Machine-learning estimates, not calculations

We ran ML-estimated HSE06 on a substitutional Mg impurity at the Hf site next to a substitutional Lu impurity at the Hf site in monoclinic HfO$_{2}$ (#14) and found that its E$_{b}$ (energy cost of separating the pair) for Fermi level at the host's own trapped hole's level is 0.64 eV.